Surrogate-model predictions

[ML-estimated r²SCAN] TiO2 in I41/amd, Mo migration by the interstitial mechanism, anatase, charge +3: migration barrier = 1.43 eV
[ML-estimated r²SCAN] 4H-SiC, Si-vacancy-assisted migration of Si-site Zn, q = +2: migration barrier = 4.11 eV
[estimated HSE06] corundum Al2O3, Al-vacancy-assisted migration of Al-site Fe, q = +2: migration barrier = 2.95 eV
[surrogate HSE06] monoclinic HfO2, diffusion of interstitial Si, q = -2: migration barrier = 1.96 eV
[surrogate r²SCAN] Ge in Fd-3m, W migration by the interstitial mechanism, diamond-cubic, charge +3: migration barrier = 1.4 eV
[estimated r²SCAN] TiN in Fm-3m, Si migration by the vacancy mechanism, rock-salt, on N's site, paired with a vacancy of N: migration barrier = 4.03 eV
[ML-predicted HSE06] zinc-blende GaSb, diffusion of interstitial Mo, q = 0: migration barrier = 1.13 eV
[ML-predicted r²SCAN] ZnSe in F-43m, Hf migration by the vacancy mechanism, zinc-blende, on Zn's site, paired with a vacancy of Zn, charge 0: migration barrier = 1.63 eV